Estimates, from a fitted model

For each compound: ML-estimated maximum zone-centre phonon frequency [cm-1]; ML-estimated volume modulus [gigapascals]; ML-estimated room-temperature thermal conductivity [W/(m K)]; ML-estimated volume per atom [Å³/atom]; ML-estimated formation enthalpy [eV/atom]
K2NaSc0.99Mn0.01F6, 525 43 2.40 15.18 -3.59
BaRuSeO6, 804 75 3.00 14.73 -1.62
In2(CO2)3, 1718 38 3.02 13.76 -1.34
Mg0.9Bi0.1, 268 36 26.3 23.8 -0.12
Sr2Fe0.28Ni0.72TeO6 [C2/m, #12], 754 140 2.82 12.41 -2.28
BaGd2Mg3S7, 371 60 1.11 22.4 -2.04
Cs2Cd2S3O12, 1246 31 1.30 15.91 -1.78
CuNa(AsO4)2, 975 39 3.30 13.27 -1.31
Sr2ScEuO5, 679 110 2.56 14.96 -3.49
GdHfSbO6, 734 160 5.5 13.11 -3.04
BeReH9, 2519 18 3.63 8.87 0.01
Mg0.3Zn0.7F2 [Pbcn, #60], 551 100 4.73 11.29 -3.02
HgSe0.3S0.7, 291 57 0.77 25.8 -0.23
CuRu0.9Ir0.1O3, 651 220 4.86 10.10 -1.00
Lu2MnFeO6, 672 170 3.48 11.47 -2.90
CaIr0.81Pt0.19O3 [Cmcm, #63], 696 170 3.83 11.52 -1.90